Surrogate-model predictions:

[ML-r2SCAN, quasi-harmonic to first order] trigonal FeTiO2N (#164): average linear CTE at 300 K (r2SCAN) = 7.5 ppm/°C
[ML-r²SCAN] tetragonal LiMgAs (#119): mean linear CTE at 300 K = 16.7 ppm/°C
[ML-r2SCAN, quasi-harmonic to first order] monoclinic CaLa2IrO6 (#14): average linear CTE at 300 K (r2SCAN) = 8.3 ppm/°C
[ML-r²SCAN] hexagonal titanium(II) oxide (#187): mean linear CTE at 300 K = 7.1 ppm/°C
[ML-r2SCAN, quasi-harmonic to first order] rhombohedral Sr4Ti6Zn2O3 (#160): average linear CTE at 300 K (r2SCAN) = 11.6 ppm/°C
[ML-r2SCAN, quasi-harmonic to first order] triclinic CdGa3TeAsSe2 (#2): average linear CTE at 300 K (r2SCAN) = 7.7 ppm/°C
[ML-r²SCAN] LuPt2Cu3 (P6/mmm): mean linear CTE at 300 K = 11.2 ppm/°C
[ML-r2SCAN+rVV10, quasi-harmonic to first order] orthorhombic AsC4 (#71): average linear CTE at 300 K (r2SCAN) = 15.5 ppm/°C
[ML-r2SCAN, quasi-harmonic to first order] orthorhombic Ca2Ga3 (#43): average linear CTE at 300 K (r2SCAN) = 17.8 ppm/°C
[ML-r2SCAN+rVV10, quasi-harmonic to first order] monoclinic AgCd3PS6 (#9): average linear CTE at 300 K (r2SCAN) = 9.4 ppm/°C
[ML-r2SCAN, quasi-harmonic to first order] orthorhombic ScZr4N5 (#71): average linear CTE at 300 K (r2SCAN) = 7.0 ppm/°C
[ML-r2SCAN, quasi-harmonic to first order] WB6C6N6 (R-3): average linear CTE at 300 K (r2SCAN) = 3.1 ppm/°C
[ML-r2SCAN, quasi-harmonic to first order] monoclinic BaLa3Sc20Ir16 (#6): average linear CTE at 300 K (r2SCAN) = 9.2 ppm/°C
[ML-r2SCAN, quasi-harmonic to first order] murdochite-type Mg6MnO8: average linear CTE at 300 K (r2SCAN) = 9.6 ppm/°C
[ML-r2SCAN, quasi-harmonic to first order] Cs2K5GaAs2 (P4mm): average linear CTE at 300 K (r2SCAN) = 31.9 ppm/°C
[ML-r2SCAN, quasi-harmonic to first order] orthorhombic Ga2TaO3 (#71): average linear CTE at 300 K (r2SCAN) = 11.8 ppm/°C